Surrogate-model predictions

A vacancy of Hf next to interstitial Cr in HfO2 (Pca21) was studied in ML-predicted HSE06 (remark: shallow levels aren't counted), where its ε(-4/-5) referenced to the valence band edge equals 5.94 eV.
The La_Ga-Sc_Ga complex in monoclinic Ga2O3 was studied in ML-predicted HSE06 (remark: shallow levels aren't counted), where its E(+1/0) − E_VBM equals 0.58 eV.
Within surrogate HSE06, a complex of Sc in place of one Al atom and Ta substituting for Al in wurtzite AlN is found to have a binding energy with the Fermi level at the conduction band's bottom of 0.64 eV.
Ta_C + V_C complex, q = +2 in 4H-SiC was studied in estimated HSE06, where its diffusion barrier equals 5.72 eV.
Within surrogate HSE06, the N_i defect in the first coordination shell of F occupying one N site in alpha-GaN is found to have an equilibrium binding energy at the conduction band's bottom of 2.24 eV.
Within ML-r2SCAN, the +4 state of the interstitial Sn atom in cuprite Cu2O is found to have a kinetic barrier to long-range diffusion of 1 eV.
The nearest-neighbour pair of F substituting for O and W at a site normally held by Ge in α-quartz GeO2 (P3121) was studied in estimated HSE06 (remark: shallow levels aren't counted), where its +1/0 thermodynamic level (from VBM) equals 4.33 eV.
Na at a Hf site paired with P in place of one O atom in Hf0.5Zr0.5O2 in hafnia's polar orthorhombic form, with Hf and Zr in alternate (001) planes was studied in estimated HSE06 (remark: shallow levels aren't counted), where its position of the 0/-2 level above the VBM equals 3.19 eV.
Within ML-estimated HSE06, the nearest-neighbour configuration of interstitial Co and interstitial Li in silicon is found to have a binding energy of the 0 complex of 0.27 eV.
The Ge_C-Li_C pair in diamond was studied in surrogate HSE06 (remark: shallow levels aren't counted), where its (-1/-2) level measured from the valence band maximum equals 5.01 eV.
Within ML-estimated r2SCAN, Ta migration by the interstitial mechanism in La2O3 (P-3m1) (hexagonal, charge +2) is found to have a long-range migration barrier of 1.72 eV.
Within ML-predicted r2SCAN, Ta on interstitial sites [+4] in monoclinic ZrO2 is found to have a migration barrier of 2.3 eV.
Within surrogate HSE06, a calcium atom occupying a titanium site paired with a F_i interstitial in anatase TiO2 (I41/amd) (remark: shallow levels aren't counted) is found to have a transition level below conduction band (+1/0) of 2.84 eV.
A F_Ge substitution paired with Sn at a Ge site in diamond-cubic Ge (Fd-3m) was studied in ML-HSE06 (remark: shallow levels aren't counted), where its energy of the +2/+1 transition above the valence band top equals 0.11 eV.
Within ML-predicted HSE06, N at a site normally held by O as a nearest neighbour of interstitial F in wurtzite ZnO is found to have a binding energy for all-neutral constituents of 1.1 eV.
The As_Al–V_Al complex in the -3 charge state in Al2O3 (C2/m) (θ-phase) was studied in surrogate r2SCAN, where its activation energy for migration equals 2.92 eV.